Machine-learning estimates, not calculations

According to ML-r2SCAN+rVV10, I4/mcm Ir3Si(110) with a Fd-3m YPt2(100) overlayer has a work of separation (WoS) of 4.56 J/m2.